ML estimates for known or invented materials

ML-r²SCAN+rVV10 with HSE06 band edges predicts that the Pt(111)/BeO(10−10) interface has a barrier height Φ_Bn of 6.16 eV.

ML-DFT-r2SCAN predicts that intermetallic CaNb2Mn [Immm] has a heat of formation of 0.22 eV atom⁻¹.